Within ML-DFT (r2SCAN), V6MoRu (space group Amm2) is found to have a highest plasma frequency of 6.11 eV.
Within ML-DFT (r2SCAN), monoclinic Nb$_3$ScAs$_8$ (space group P2/m) is found to have a highest plasma frequency of 2.89 eV.
Mn5Ce (space group P6/mmm, No. 191) was studied in ML-DFT (r2SCAN), where its highest plasma frequency equals 2.82 eV.
Within ML-DFT (r2SCAN), Y25Mg5In18Sn12 (space group P-6) is found to have a highest plasma frequency of 2.22 eV.
Sr2Ga5Ge (space group Cmcm) was studied in ML-DFT (r2SCAN), where its highest plasma frequency equals 3.41 eV.
Within ML-DFT (r2SCAN), tetragonal ZrLaMg (space group I4mm) is found to have a highest plasma frequency of 3.44 eV.
Within ML-DFT (r2SCAN), tetragonal Ba$_2$PdAg$_3$In$_4$ (space group P$\bar{4}$m2) is found to have a highest plasma frequency of 4.83 eV.
orthorhombic LaAu$_2$Al$_5$ (space group Immm) was studied in ML-DFT (r2SCAN), where its highest plasma frequency equals 4.92 eV.
Within ML-DFT (r2SCAN), tetragonal CaMg$_{12}$ (space group I4/mmm) is found to have a highest plasma frequency of 5.34 eV.
tetragonal MgNbSb (space group I4/mmm) was studied in ML-r²SCAN+rVV10, where its highest plasma frequency equals 4.32 eV.
Within ML-DFT (r2SCAN), orthorhombic KCa$_2$TlIn$_2$Ga$_2$ (space group Pmm2) is found to have a highest plasma frequency of 3.95 eV.
Within ML-DFT (r2SCAN), tetragonal AlGaAg$_{12}$Au$_4$ (space group P4/mmm) is found to have a highest plasma frequency of 7.12 eV.
Within ML-DFT (r2SCAN), BaAg8P7Pt10 (space group Imm2) is found to have a highest plasma frequency of 3.12 eV.
rhombohedral La$_3$GaIn$_3$ (space group R3m) was studied in ML-DFT (r2SCAN), where its highest plasma frequency equals 2.07 eV.
tetragonal RuRhAuPt (space group P4mm) was studied in ML-DFT (r2SCAN), where its highest plasma frequency equals 6.63 eV.
Within ML-DFT (r2SCAN), monoclinic Al$_4$V$_3$Ni$_{24}$Mo (space group P2) is found to have a highest plasma frequency of 1.99 eV.
tetragonal Ba$_{15}$GaAg$_6$Au$_2$ (space group I4/mcm) was studied in ML-DFT (r2SCAN), where its highest plasma frequency equals 1.54 eV.
Within ML-DFT (r2SCAN), AgCu6Zn5 (space group P3m1) is found to have a highest plasma frequency of 8.58 eV.
tetragonal Sr$_2$CuAu$_4$Ir$_3$ (space group P$\bar{4}$m2) was studied in ML-DFT (r2SCAN), where its highest plasma frequency equals 3.57 eV.
hexagonal Ti$_3$Fe$_2$Zn$_3$ (space group P$\bar{6}$2m) was studied in ML-DFT (r2SCAN), where its highest plasma frequency equals 4.41 eV.
Within ML-DFT (r2SCAN), monoclinic Ca$_4$Y$_3$Hf$_6$TiCu$_7$ (space group C2/c) is found to have a highest plasma frequency of 2.21 eV.
hexagonal Ta$_3$Pd$_2$NiGa$_3$ (space group P$\bar{6}$2m) was studied in ML-DFT (r2SCAN), where its highest plasma frequency equals 3.14 eV.
monoclinic Cu$_2$ZnSe$_3$ (space group P2$_1$/m) was studied in ML-r²SCAN+rVV10, where its highest plasma frequency equals 4.32 eV.
Within ML-DFT (r2SCAN), tetragonal Pd$_2$Cu$_3$ (space group P4/mmm) is found to have a highest plasma frequency of 6.15 eV.
rhombohedral LaNiCoGe (space group R$\bar{3}$m) was studied in ML-DFT (r2SCAN), where its highest plasma frequency equals 3.85 eV.
Within ML-DFT (r2SCAN), hexagonal UCuTi (space group P$\bar{6}$2m) is found to have a highest plasma frequency of 2.38 eV.
Within ML-r²SCAN+rVV10, hexagonal Ca$_9$La$_2$YSe$_{12}$ (space group P6$_3$/mmc) is found to have a highest plasma frequency of 2.10 eV.
monoclinic Ba$_2$Pt$_5$Si$_4$ (space group C2/m) was studied in ML-DFT (r2SCAN), where its highest plasma frequency equals 3.76 eV.
Within ML-DFT (r2SCAN), tetragonal W$_4$MoCr$_5$ (space group P4/mmm) is found to have a highest plasma frequency of 5.24 eV.
orthorhombic SrCa$_2$Gd$_2$ZrAl$_3$ (space group Cmcm) was studied in ML-DFT (r2SCAN), where its highest plasma frequency equals 2.17 eV.
orthorhombic La$_3$Ge$_4$ (space group Cmcm) was studied in ML-DFT (r2SCAN), where its highest plasma frequency equals 2.71 eV.
Within ML-DFT (r2SCAN), monoclinic CaMnSiAs$_4$Rh$_7$ (space group P2/m) is found to have a highest plasma frequency of 2.83 eV.